Estimated by a model fitted to DFT

[ML-predicted r2SCAN+rVV10] TaC(100) [Fm-3m]/Dy2O2Te(103) [I4/mmm] interface (remark: this method failed a lab check: work of separation): interfacial work of separation = 1.17 J/m^2
[ML-predicted r2SCAN+rVV10] TmNiSb(100) [F-43m]/BP(100) [F-43m] interface: interfacial work of separation = 2.84 J/m^2